ML-DFT-r2SCAN predicts that a (11-20)-oriented rhombohedral NaAu₂SnS₄ surface (R3, #146) has a valence band maximum below the vacuum level of 5.5 eV. ML-DFT-r2SCAN gives the (103) surface of Pt2HfO6 (P2/m) a valence band maximum below the vacuum level of 6.3 eV. ML-r2SCAN+rVV10 gives the (001) surface of SiI2Cl (C2/m) a valence band maximum below the vacuum level of 6.7 eV. ML-r2SCAN+rVV10 predicts that a (101)-oriented monoclinic LiCd₂AlS₄ surface (P2₁, #4) has a valence band maximum below the vacuum level of 6.4 eV. ML-r2SCAN+rVV10 gives a (11-20)-oriented trigonal GePa₂S₆ surface (P-3, #147) a valence band maximum below the vacuum level of 5.9 eV. ML-r2SCAN+rVV10 predicts that the (201) surface of BaAgPoF (P4/nmm) has a valence band maximum below the vacuum level of 3.6 eV. ML-DFT-r2SCAN gives a (10-12)-oriented hexagonal RbLi₂Ta₆Nb₃Te₂₄ surface (P6₃/mmc, #194) a valence band maximum below the vacuum level of 4.7 eV. ML-DFT-r2SCAN predicts that a (103)-oriented zircon-type ErAsO₄ surface (remark: 4f levels left out) has a valence band maximum below the vacuum level of 7.6 eV. ML-DFT-r2SCAN predicts that a (20-1)-oriented monoclinic InGa₂Te₃ surface (C2/m, #12) has a valence band maximum below the vacuum level of 5.3 eV. ML-r2SCAN+rVV10 predicts that a (011)-oriented orthorhombic C₆H₅AgN₂O₂S surface (P2₁2₁2₁, #19) has a valence band maximum below the vacuum level of 5.3 eV. ML-r2SCAN+rVV10 gives a (221)-oriented orthorhombic Rb₄BrCl₃ surface (Cmmm, #65) a valence band maximum below the vacuum level of 6.0 eV. ML-DFT-r2SCAN predicts that a (100)-oriented tetragonal SrHgMo₂O₈ surface (I-4, #82) has a valence band maximum below the vacuum level of 7.5 eV.